Estimates, from a fitted model

Columns: ML-estimated Debye characteristic temperature [K]; ML-estimated highest zone-centre phonon frequency [cm^-1]; ML-estimated ΔH_f [eV/at.]
Zr3Al2Co3O12, 599, 804, -2.93
LaZn1.8Mg0.2PN4, 504, 989, -0.96
SmB2Sc2, 394, 544, -0.51
Cu0.25Pt0.75, 276, 211, -0.07
PbTe₀.₉₇O₀.₀₃, 167, 40.3, -0.37
BiSmTe, 195, 143, -1.22
Al41Mo8, 611, 398, -0.24
LaYb2Si2, 242, 299, -0.76
Cl₄CoLaSi₂, 242, 472, -1.51
RbNi₂Se₀.₀₆S₁.₉₄, 225, 370, -0.74
B₂N, 1154, 1521, -0.68
GdNiP, 330, 297, -1.25
I₄Ni, 125, 213, -0.17
Rh₀.₃W₀.₇, 344, 263, -0.02
GeRhTe₃, 194, 262, -0.29
Ba2Al2P4Pt5, 245, 422, -0.97